{"formula": "CaGaF5", "sg": "C2/c, #15", "xc": "ML-HSE06 hybrid DFT", "estimated least direct gap with spin-orbit coupling [eV]": 8.36}